## FeGaSi (space group P4mm, tetragonal)
ML-r2SCAN, from the Fermi surface results
mean plasma frequency: 3.6 eV

## Zr2IrCu3 (space group P4mm), (110) surface
ML-r2SCAN results
γ_surf: 1.7 J m-2

## Mg2Cu3Zn8Al6 (10-11) (space group R-3m, rhombohedral)
ML-r2SCAN results
workfunction: 4.2 eV

## Ra2Ca2MnSnO7 (space group P2)
ML-r2SCAN+U results
remark: without LO-TO splitting
highest phonon wavenumber at q = 0 (without LO–TO splitting): 620 1/cm

## Ta9Ti4Nb8Pt27 (space group Pm-3m, cubic)
ML-r2SCAN results
estimated energy band gap: 0.0 eV

## WRu5Ga4 (space group P4/mmm, tetragonal)
ML-r2SCAN results
plasma frequency: 5.4 eV

## Ba3Al2P4 (space group P61)
ML-r2SCAN and r2SCAN+rVV10 results
ε(0): 16

## SbBi (101) (space group P4/nmm, tetragonal)
ML-r2SCAN+rVV10 results
γ_surf: 0.4 J m-2

## orthorhombic CsO (011)/trigonal CaZn2P2 (0001)
ML-r2SCAN+rVV10 with HSE06 band edges results
barrier height for holes going from CsO to CaZn2P2: 0.5 eV

## amorphous B0.8Sc0.2O1.5 on monolayer MoSe2
ML-r2SCAN with hybrid band edges results
remark: a learned potential made the glass; this method failed a lab check
electron barrier height: 2.7 eV

## Ta (space group P63/mmc), dilute Sc solute
ML-r2SCAN results
enthalpy of dissolution of the solute from its elemental form: 0.6 eV

## a-In–Se–S (31 at.% In, 4 at.% Se and 65 at.% S)
ML-r2SCAN with HSE06's shift results
remark: a learned potential made the glass; this method failed a lab check
estimated Tauc band gap: 1.8 eV